These notes report only estimates from a machine-learned model of what the named methods would give, not calculations or measurements. Some random noise has been added.

For reference, the ML-predicted r2SCAN meta-GGA dopant segregation energy (positive if the dopant prefers the semiconductor interior to every interface site) for interstitial Cl where YGa$_{6}$ meets Si (100) (remark: an idealized interface) is -2.35 eV.
ML-predicted r2SCAN meta-GGA predicts the interface segregation energy (lowest-energy interface site minus semiconductor bulk site) for Au at an interstitial site at the Si (100) face beneath a layer of W (remark: an idealized interface) to be -2.9 eV.
For a single Zr interstitial sitting between the V$_{5}$Si$_{3}$ film and the SiGe (100) surface (remark: an idealized interface), the ML-predicted r2SCAN meta-GGA energy of segregation (dopant at the optimal interface site minus dopant in the semiconductor) is -4.10 eV.
Next is the Ga-on-Si substitution at the plane of contact between NbPt$_{2}$ (relaxed from COD 1523673) and Si (111) (remark: an idealized interface), where ML-predicted r2SCAN meta-GGA puts the interfacial dopant segregation energy at -0.73 eV.
The ML-predicted r2SCAN meta-GGA prediction for the segregation energy (best interface site versus semiconductor bulk, negative values favour pile-up) of N occupying one Si site at the a-Ba$_{0.8}$La$_{0.2}$O$_{1.1}$/Si (100) interface (remark: an idealized interface; a learned potential made the glass) is -2.6 eV.
In the case of the Hf$_{2}$Au/Si (110) interface with the F_i defect (remark: an idealized interface), the best-site segregation energy (interface minus semiconductor interior) from ML-predicted r2SCAN meta-GGA is about -2.2 eV.
